Surrogate-model predictions for possibly hypothetical materials.

With ML-r2SCAN+rVV10 with HSE06 band edges, we obtain for Ga(010) in contact with Sc2Si2O7(110) an electron barrier of 1.92 eV. Calculations on the (1 1 1) surface of Pd6FeY (space group #225) with ML-RPBE yield an adsorption energy of O by RPBE of 0.24 eV. With ML-r2SCAN+rVV10, we obtain for ZrY2GeSe6 (space group #3) a hole mass of 0.64 m_e. Calculations on SnRh3Ge2 (space group #191) with ML-DFT (LDA) yield an estimated band gap of 0.00 eV.